Output of a DFT surrogate for real and hypothetical materials (not first-principles results).

1. Pn-3m SiC2N4(110)/Ia-3 Dy2O3(110): ML-r²SCAN+rVV10 minimum interfacial distance 1.71 angstrom
2. I-42m Cu2CdSiTe4(110)/Pca21 ZrO2(210): ML-r²SCAN+rVV10 minimum interfacial distance 1.85 angstrom
3. Pm-3m Cu3Au(111) on P63/mmc PdTe(0001), fit 2: ML-r²SCAN+rVV10 minimum interfacial distance 2.53 angstrom
4. Pnma PdGe(111)/Fm-3m ScS(100): ML-r²SCAN+rVV10 minimum interfacial distance 2.62 angstrom